Estimated by a model fitted to DFT

crystal & functional & remark & result \\
\hline
trimolybdenum silicide (100)/molybdenum disilicide (001) stack & ML-r²SCAN+rVV10 & - & work of interfacial separation 4.23 J m-2 \\
hexagonal lanthanum(0001)/hafnium digermanide (001) stack & ML-r²SCAN+rVV10 & - & work of interfacial separation 2.52 J m-2 \\
Pm-3m KMgF3(110) on I-42m Cu2WS4(001) & ML-r²SCAN+rVV10 & - & work of interfacial separation 0.23 J m-2 \\
P6322 BaAl2O4(0001) on F-43m GaSb(100) & ML-r²SCAN+rVV10 & - & work of interfacial separation 0.81 J m-2 \\
cobalt digermanide (110)/Zr$_3$Te(101) stack & ML-r²SCAN+rVV10 & - & work of interfacial separation 3.06 J m-2 \\
niobium-tin(110)/Lu$_2$WO$_6$(101) stack & ML-r²SCAN+rVV10 & this method failed a lab check: work of separation & work of interfacial separation 2.61 J m-2 \\
spinel-type zinc gallate (001) covered by barium(110) & ML-r²SCAN+rVV10 & this method failed a lab check: a work of adhesion's change between two substrates & work of separation (WoS) 1.67 J m-2 \\
magnesium(10$\bar{1}$1)/copper(II) sulfide (0001) stack & ML-r²SCAN+rVV10 & - & work of interfacial separation 1.76 J m-2 \\
diiron boride (001)/indium niobate (010) stack & ML-r²SCAN+rVV10 & this method failed a lab check: work of separation & work of interfacial separation 1.76 J m-2 \\
Cmcm CaAg(111) on Fm-3m DyH2(110) & ML-r²SCAN+rVV10 & - & work of interfacial separation 1.2 J m-2 \\
P21/m HfS3(001) on R-3m KDyS2(10-14) & ML-r²SCAN+rVV10 & - & work of interfacial separation 0.34 J m-2 \\
rock salt-type strontium oxide (110) covered by copper(001) & ML-r²SCAN+rVV10 & this method failed a lab check: a work of adhesion's change between two substrates & work of separation (WoS) 1.38 J m-2 \\
LaPd$_3$(100)/gold(110) stack & ML-r²SCAN+rVV10 & - & work of interfacial separation 3.13 J m-2 \\
tungsten ditelluride (001)/lithium peroxide (0001) stack & ML-r²SCAN+rVV10 & this method failed a lab check: work of separation & work of interfacial separation 0.44 J m-2 \\
ruthenium(0001)/SrPd$_5$(0001) stack & ML-r²SCAN+rVV10 & - & work of interfacial separation 4.27 J m-2 \\
MgPd(110)/t-HfO$_2$(100) stack & ML-r²SCAN+rVV10 & this method failed a lab check: work of separation & work of interfacial separation 1.33 J m-2 \\